# A fitted model's guesses for real and hypothetical materials (not simulated directly)

Fd-3m LaRh2(110) on F-43m AlAs(110) / ML-r2SCAN+rVV10 with HSE06 band edges (remark: this method failed a lab check) / electron barrier: 0.9 eV
BiSiN2F in #20 / ML-r2SCANh / electronic permittivity: 5.1
PbInO2 in #166 / ML-r²SCAN / bulk modulus: 115 GPa
CaAgSbTe3 in #11, substitutional Pb on the Sb site (Pb_Sb), Δμ at the growth limit of lowest defect ΔH_f / ML-r2SCAN+rVV10 with HSE06 band edges (remark: further charges may be stable) / formation energy with Fermi level in mid gap: -0.2 eV